Machine-learning estimates, not calculations

| Compound | Space group | System | Functional | Remark | Result |
|---|---|---|---|---|---|
| α-quartz SiO2 | - | interstitial F next to interstitial K | surrogate HSE06 | shallow levels aren't counted | +1/0 level, VBM-referenced 0.93 eV |
| rhombohedral LaAlO3 | R-3c | one W atom in place of a host Al atom adjacent to a single Y atom replacing La | surrogate HSE06 | shallow levels aren't counted | transition level above valence band (0/-1) 4.99 eV |
| monoclinic ZrO2 | - | complex of Y in place of one Zr atom and a Ni interstitial | ML-estimated HSE06 | shallow levels aren't counted | transition level for 0/-1 relative to the VBM 3.41 eV |
| wurtzite GaN | - | aluminum substituting for gallium paired with interstitial chlorine | ML-HSE06 | shallow levels aren't counted | 0/-1 level, VBM-referenced 2.53 eV |
| zinc-blende InP | F-43m | Nb on In's site next to a vacancy of P | ML-HSE06 | shallow levels aren't counted | transition level above valence band (+2/+1) 0.39 eV |
| zircon-type HfSiO4 | - | Cd_Hf-Lu_Si complex | surrogate HSE06 | shallow levels aren't counted | -2/-3 ionization level above the VBM 2.19 eV |
| 4H-SiC | - | B on Si's site next to interstitial N | ML-predicted HSE06 | shallow levels aren't counted | ε(0/-1) referenced to the valence band edge 2.06 eV |
| monoclinic HfO2 | - | Cr_i-Cu_i complex | surrogate HSE06 | shallow levels aren't counted | ε(-1/-2) referenced to the valence band edge 5.18 eV |
| β-Ga2O3 | - | one Si atom in place of a host O atom paired with an extra Ni atom between lattice sites at nearest-neighbour distance | ML-predicted HSE06 | shallow levels aren't counted | location of ε(+4/+2) above the valence band edge 1.71 eV |
| β-Si3N4 | - | P on Si's site next to Sr on Si's site | surrogate HSE06 | shallow levels aren't counted | transition level above valence band (-1/-3) 4.9 eV |
| rutile SnO2 | - | As-on-O substitution next to Sb on the Sn sublattice | ML-estimated HSE06 | shallow levels aren't counted | transition level above valence band (+6/+4) 0.8 eV |
| diamond cubic Si | Fd-3m | one K atom in an interstitial position adjacent to substitutional Te on the Si site | ML-estimated HSE06 | shallow levels aren't counted | location of ε(+2/+1) above the valence band edge 0.39 eV |
| w-AlN | - | Sn occupying one Al site immediately neighbouring substitutional Be on the Al site | surrogate HSE06 | shallow levels aren't counted | (0/-2) level measured from the valence band maximum 4.96 eV |
| hexagonal La2O3 | - | Nb_La-W_La pair | estimated HSE06 | shallow levels aren't counted | +4/+3 level relative to the VBM 2.7 eV |
| zinc-blende GaAs | - | O at a site normally held by As and an extra Fe atom between lattice sites side by side | estimated HSE06 | shallow levels aren't counted | ε(0/-1) referenced to the valence band edge 1.04 eV |
| 2H-WSe2 | P63/mmc | barium at a tungsten site next to substitutional gallium on the tungsten sublattice | ML-predicted HSE06 | shallow levels aren't counted | 0/-1 level, VBM-referenced 0.33 eV |
| wurtzite ZnO | - | nearest-neighbour pair of Ag on the Zn sublattice and interstitial Fe | ML-estimated HSE06 | shallow levels aren't counted | E(+2/+1) − E_VBM 0.74 eV |
| alpha-Al2O3 | - | 1NN complex of the Ga-on-Al substitution with one Mn atom in place of a host Al atom | ML-predicted HSE06 | shallow levels aren't counted | energy of the 0/-1 transition above the valence band top 3.52 eV |
| sphalerite-type CdTe | - | Sc at a site normally held by Cd paired with the C-on-Te substitution at nearest-neighbour distance | ML-HSE06 | shallow levels aren't counted | transition level for +1/-1 relative to the VBM 0.2 eV |
| ceria (CeO2) | Fm-3m | complex of the V_O defect and interstitial Ni at nearest-neighbour separation | surrogate HSE06 | shallow levels aren't counted | ε(+2/+1) − E_V 2.81 eV |
| bixbyite In2O3 | - | Nb on In's site next to interstitial Cr | estimated HSE06 | shallow levels aren't counted | transition level above valence band (+5/+4) 0.88 eV |
| quartz-type GeO2 | - | extra, interstitial F atom beside substitutional Y on the Ge sublattice | ML-estimated HSE06 | shallow levels aren't counted | transition level for -1/-2 relative to the VBM 2.85 eV |
| MgO | Fm-3m | As on Mg's site next to Hf on Mg's site | ML-predicted HSE06 | shallow levels aren't counted | -1/-2 level relative to the VBM 6.41 eV |
| α-SnO | - | tantalum at a tin site beside silver at a tin site | surrogate HSE06 | shallow levels aren't counted | ε(+1/0) referenced to the valence band edge 0.01 eV |
| zircon, ZrSiO4 | - | first-neighbour pair formed by C at a site normally held by Zr and a single O atom replacing Si | ML-predicted HSE06 | shallow levels aren't counted | transition level above valence band (+2/+1) 1.36 eV |
| Hf0.5Zr0.5O2 in hafnia's polar orthorhombic form, with Hf and Zr in alternate (001) planes | - | F replacing an O atom next to Li at a Hf site | ML-HSE06 | shallow levels aren't counted | ε(0/-2) above the valence band maximum 1.43 eV |
| zinc-blende SiGe | - | extra, interstitial lithium atom beside a phosphorus atom occupying a germanium site, an ordered alloy | surrogate HSE06 | shallow levels aren't counted | energy of the +2/0 transition above the valence band top 0.79 eV |
| rutile TiO2 | - | complex of S substituting for O and interstitial Cu | ML-predicted HSE06 | shallow levels aren't counted | ε(+1/0) above the valence band maximum 3.2 eV |
| orthorhombic Si2N2O | - | Li_Si-K_i pair | surrogate HSE06 | shallow levels aren't counted | location of ε(+1/0) above the valence band edge 0.52 eV |
| bulk hexagonal BN | - | Re_B-Cu_i pair | ML-HSE06 | shallow levels aren't counted | location of ε(0/-1) above the valence band edge 4.25 eV |
| diamond (C) | - | Mn_C-Sn_C pair | ML-estimated HSE06 | shallow levels aren't counted | +1/0 level relative to the VBM 2.77 eV |